Task: estimate the ML-HSE06 + spin-orbit coupling result for the interface of AlPSb (25% Sb) with In₀.₂₅Al₀.₇₅As₀.₃₁₂₅P₀.₆₈₇₅ on GaAs(001) (remark: this method failed a lab check).
Answer: hole barrier from the first layer into the second 0.38 eV

Task: estimate the ML-r2SCAN+rVV10 result for BFTe (R3m) (remark: without LO-TO splitting).
Answer: highest zone-center phonon 1105 cm-1

Q: What does ML-r2SCAN give for V_Bi[0] in BiGaO₄Zn (R3m) (Bi-rich growth conditions)?
A: The formation energy is 5.64 eV.

Q: What does ML-r2SCAN+rVV10 with HSE06 band edges give for trigonal PtSe₂(0001) on a cubic Rb₂Se(111) substrate, coincidence cell 2 (remark: this method failed a lab check)?
A: The electron barrier is 2.22 eV.

Q: What does ML-r2SCAN+rVV10 give for C₁₀H₈BaF₄O₆ (C2/c)?
A: The electron effective mass is 6.0 m_e.

Task: estimate the ML-r2SCAN result for the zirconium tungsten molybdate (11-20) surface (R3).
Answer: surface energy 0.69 J/m2

Task: estimate the ML-r2SCAN result for the LaPt₅/GaN(0001) metal-semiconductor junction.
Answer: interface energy 0.97 J/m²

Task: estimate the ML-r2SCAN+rVV10 with HSE06 band edges result for In(101)/LaGaO₃(010) (orthorhombic perovskite type).
Answer: electron barrier 2.39 eV